Estimates, from a fitted model

# ML-estimated band-gap energy [electron-volts]
Zr0.5Hf0.5P2O7: 6.39
SbTe3Se: 0.54
TbMg1.95PdNi0.05H7: 1.40
Sn0.02Mg0.98Bi2O6: 1.88
Ti0.81As0.19O2: 3.04
Cs2HgSe1.84Te0.16H4O2: 2.18
MnSn2S4: 1.10
CuGaS0.5Te0.5Se: 1.72
Ba2MoO5: 3.48
SrCeCuO3: 2.44
CsPb0.18Sn0.82I3: 1.28
K0.05Rb1.95AgPS4: 2.67
BaLa2Y2Se2F10: 3.87
K2Ce0.8B3.2O7: 3.56
AsBiSe3: 0.85
AgAl0.07Ga0.93O2: 2.61
Cs2HgSe0.6S1.4H4O2: 2.51
Ga2GePbS6: 2.50
Al3InGa13As17: 1.57
Sr1.94Ca0.06IrO4: 0.43
CoGaO6Y2: 2.43
Tb6PtBr10 (P-1): 0.85
Mg2AsF: 2.27
Al0.7Ga1.3Te3: 1.26
KAl0.5Te1.5O6: 2.68
Cs2SnBr1.69Cl4.31: 3.89
Cd7InS6Cl5: 2.77
Si2Ag2Hg4S9: 2.03
Ag10Cd2Sb4S13: 1.85
CsBeN: 2.01
H4BrAs (P4/nmm): 4.58
SbSeIr: 1.05